Estimates, from a fitted model

ML-estimated melting point [K]
cubic Ge2 La1 (space group Fd-3m, cubic): 1500
Al1 O1: 1900
ScCu3: 1200
H4 Na4 Zn1: 690
hexagonal In2 Mg1 (space group P6_3/mmc, hexagonal): 660
Ba1 Mn1 O5 S1: 1300
Br3 Cu2 Rb1: 610
Ga1 Gd2: 1400